These calculated values have been blurred a little, so none is exact

We ran approximate hybrid DFT (HSE06) on a missing C atom in 4H-carborundum and found that its (1+/2+) level relative to the valence band maximum is 1.69 eV.
We ran approximate hybrid DFT (HSE06) on Y replacing Al neighboring Zn replacing Al in α-aluminum(III) oxide (R-3c, rhombohedral) and found that its (0/1+) level relative to the valence band maximum is 0.52 eV.